# Values estimated by a neural network for materials that may not exist (not simulated directly)

With ML-r²SCAN+rVV10, we obtain for non-crystalline SnPSe (atomic ratio Sn:P:Se = 44:10:46) (remark: a learned potential made the glass) a density of 5.2 g/cm³.

Calculations on the Al₀.₅In₀.₅P/Ga₀.₅₆₂₅In₀.₄₃₇₅P interface grown on Si(001) with ML-HSE06 + spin-orbit coupling (remark: this method failed a lab check) yield an electron barrier from the first layer into the second of 0.2 eV.